Estimated by a model fitted to DFT

crystal & space group & system & method & remark & +2/+1 thermodynamic level (from VBM) [eV] \\
\hline
3C-SiC & F-43m & vacancy of C next to interstitial Li & ML-HSE06 & shallow levels aren't counted & 1.19 \\